Surrogate-model predictions

1. zinc-blende GaSb (F-43m), Cd on Ga's site next to Mo on Ga's site: ML-estimated DFT-HSE06 binding energy Eb (energy released on pairing) for EF at midgap 0.22 eV